Machine-learning estimates, not calculations

## Pt(111) [Fm-3m] on a Sr2Si(001) [Pnma] substrate
surrogate r2SCAN+rVV10 results
remark: this method failed a lab check: work of separation
ideal work of separation: 3.1 J m⁻²

## TaB(001) [Cmcm] on a Ti2AlN(0001) [P6_3/mmc] substrate
surrogate r2SCAN+rVV10 results
ideal work of separation: 4.75 J m⁻²

## C2/m Nb6C5(110) on Fm-3m ThN(100)
surrogate r2SCAN+rVV10 results
ideal work of separation: 2.34 J m⁻²

## Fm-3m TbAs(100) on P63/mmc Ti3AlC2(0001)
surrogate r2SCAN+rVV10 results
ideal work of separation: 2.53 J m⁻²

## ZrTe(10-10) [P-6m2] on a Cu3Ge(100) [Pmmn] substrate
surrogate r2SCAN+rVV10 results
ideal work of separation: 0.76 J m⁻²

## Rh2P(110) [Fm-3m] on a SiS2(100) [Ibam] substrate
surrogate r2SCAN+rVV10 results
remark: this method failed a lab check: work of separation
ideal work of separation: 0.43 J m⁻²

## Bi(01-12) [R-3m] on a GaPO4(10-12) [P3_121] substrate
surrogate r2SCAN+rVV10 results
remark: this method failed a lab check: work of separation
ideal work of separation: 0.77 J m⁻²

## PtAl(100) [P2_13] on a Pd7Se2(10-1) [P2_1/c] substrate
surrogate r2SCAN+rVV10 results
ideal work of separation: 2.96 J m⁻²

## ZrCoBi(100) [F-43m] on a PbZrO3(001) [Pbam] substrate
surrogate r2SCAN+rVV10 results
ideal work of separation: 1.76 J m⁻²

## Ti2GaN(10-10) [P6_3/mmc] on a W2B(101) [I4/mcm] substrate
surrogate r2SCAN+rVV10 results
ideal work of separation: 2.83 J m⁻²

## Rh(001) on a LiGaO2(010) substrate
surrogate r2SCAN+rVV10 results
remark: this method failed a lab check: a work of adhesion's change between two substrates
ideal work of separation: 1.78 J m⁻²

## Pnnm CuSe2(010) on Fm-3m LaSe(100)
surrogate r2SCAN+rVV10 results
ideal work of separation: 1.69 J m⁻²

## Ba3V2O8(0001) [R-3m] on a Ba3P2O8(0001) [R-3m] substrate
surrogate r2SCAN+rVV10 results
ideal work of separation: 1.28 J m⁻²

## IrO2(101) [P4_2/mnm] on an YRh2(111) [Fd-3m] substrate
surrogate r2SCAN+rVV10 results
ideal work of separation: 4.6 J m⁻²

## ZnS(10-10) [P6_3mc] [4H polytype] on a Cu2HgSiS4(010) [Pmn2_1] substrate
surrogate r2SCAN+rVV10 results
ideal work of separation: 0.56 J m⁻²

## P4/mmm MnPt(101) on I4/mmm Na4OI2(001)
surrogate r2SCAN+rVV10 results
remark: this method failed a lab check: work of separation
ideal work of separation: 0.5 J m⁻²

## LiI(100) [Fm-3m] on a Ba2HfS4(001) [I4/mmm] substrate
surrogate r2SCAN+rVV10 results
ideal work of separation: 0.44 J m⁻²

## HoTe(100) [Fm-3m] on a Th(110) [Fm-3m] substrate
surrogate r2SCAN+rVV10 results
ideal work of separation: 1.4 J m⁻²

## Cu(001) on a CoSi2(110) substrate
surrogate r2SCAN+rVV10 results
remark: this method has passed no lab check, and failed one on pairs that react
ideal work of separation: 3.26 J m⁻²

## Li(100) [Im-3m] on a Sc2C(10-10) [P-3m1] substrate
surrogate r2SCAN+rVV10 results
ideal work of separation: 1.53 J m⁻²

## MgAg(111) [Pm-3m] on a Cs2TeBr6(111) [Fm-3m] substrate
surrogate r2SCAN+rVV10 results
remark: this method failed a lab check: work of separation
ideal work of separation: 0.98 J m⁻²

## Ru(0001) on a β-gallia-type Al2O3(100) substrate
surrogate r2SCAN+rVV10 results
remark: this method failed a lab check: a work of adhesion's change between two substrates
ideal work of separation: 0.8 J m⁻²

## AgInTe2(110) [I-42d] on an AgScSe2(10-14) [P-3m1] substrate
surrogate r2SCAN+rVV10 results
ideal work of separation: 0.51 J m⁻²

## SrNbO3(010) [Pnma] on a ScS(100) [Fm-3m] substrate
surrogate r2SCAN+rVV10 results
ideal work of separation: 1.71 J m⁻²